Machine-learning estimates, not calculations

| formula | method | work of separation W$_{sep}$ [J m-2] |
|---|---|---|
| orthorhombic Nb$_{3}$B$_{4}$(001)/TaN(10$\bar{1}$1) (P$\bar{6}$m2) interface | ML-estimated r2SCAN+rVV10 | 3.83 |